# Approximate values from a learned model

[ML-DFT-r2SCAN] a-SiO2/(Zr,P)O_x/a-HfO2 (Zr:P = 75:25 in the interlayer) (remark: a learned potential made the glass; this method failed a lab check; the HfO2 is largely crystalline): change in threshold voltage = -0.179 V
[ML-DFT-r2SCAN] a-SiO2/(Ac,Y)O_x/a-HfO2 (Ac:Y = 75:25 in the interlayer) (remark: a learned potential made the glass; this method failed a lab check; the HfO2 is largely crystalline): change in threshold voltage = -0.562 V
[ML-DFT-r2SCAN] amorphous SiO2/HfO2 with an oxide layer of 50% Sc and 50% Po (remark: a learned potential made the glass; this method failed a lab check; the HfO2 is largely crystalline): change in threshold voltage = -0.675 V
[ML-DFT-r2SCAN] amorphous SiO2/HfO2 interface with 3.6×10¹⁴ tantalum atoms per cm² added as an oxide layer (remark: a learned potential made the glass; this method failed a lab check; the HfO2 is largely crystalline): change in threshold voltage = -0.220 V